Approximate values: calculated results with some random noise added.

The predicted pairing energy (neutral defects, positive = bound) for F on S's site next to Ti on Mo's site in 2H-MoS2 (P63/mmc), using approximate HSE06, is 1.66 eV.
Modelling O on P's site next to a vacancy of In in zinc-blende InP (F-43m) (remark: O_P–v_In can rearrange into a lower defect; v_In(0) can rearrange into a lower defect; the host may rearrange around v_In(0); v_In can rearrange into a lower defect) with approximate HSE06, one finds that the pairing energy (neutral defects, positive = bound) is 1.61 eV.
In approximate HSE06, the pairing energy (neutral defects, positive = bound) associated with the In_Ga-Zn_Ga associate in gallium arsenide (GaAs) is about 0.3 eV.
Note that the approximate HSE06 pairing energy (neutral defects, positive = bound) for As on Ge's site next to S on Ge's site in diamond-cubic Ge (Fd-3m) is about 0.65 eV.
Q: What is the approximate HSE06 pairing energy (neutral defects, positive = bound) for the C_O-C_O associate in ordered Hf0.5Zr0.5O2 (Pc, modeled as an ordered alloy) (remark: a level of C_O–C_O may be missing)? A: 4.98 eV.
For the V_C-H_i associate in diamond (C), the pairing energy (neutral defects, positive = bound) at the approximate HSE06 level of theory is about 6.17 eV.
The approximate HSE06 prediction for the pairing energy (neutral defects, positive = bound) of the C_P-H_i associate in indium phosphide (InP) is 2.63 eV.
The pairing energy (neutral defects, positive = bound) for the Cl_O-Ge_Ga associate in β-Ga2O3, according to approximate HSE06, is 0.0 eV.
For the pairing energy (neutral defects, positive = bound) for the O_C-O_C associate in β-SiC, the approximate HSE06 value is about 0.72 eV.
Estimated pairing energy (neutral defects, positive = bound) for the F_O-Si_Ga associate in β-Ga2O3 (C2/m) (approximate HSE06): -0.66 eV.
The predicted pairing energy (neutral defects, positive = bound) for O on As's site next to a vacancy of Al in zinc-blende AlAs (F-43m) (remark: v_Al can rearrange into a lower defect), using approximate HSE06, is 2.3 eV.
Using approximate HSE06, we find that the pairing energy (neutral defects, positive = bound) for the Cu_Zn-Li_i associate in zinc oxide (ZnO) is about 0.8 eV.
Next is the B_Ga-Sn_Ga associate in gallium nitride (GaN), where approximate HSE06 puts the pairing energy (neutral defects, positive = bound) at about 0.07 eV.
For the Si_Ga-V_O associate in indium gallium zinc oxide (InGaZnO4) (P2/m, modeled as an ordered alloy), the approximate HSE06 pairing energy (neutral defects, positive = bound) is -0.19 eV.
Question: For Sn on Hf's site next to Ta on Hf's site in monoclinic HfO2 (P21/c), what is the pairing energy (neutral defects, positive = bound) in approximate HSE06? Answer: -0.15 eV.
For the F_O-H_i associate in cubic Y2O3, the approximate HSE06 pairing energy (neutral defects, positive = bound) is 3.50 eV.
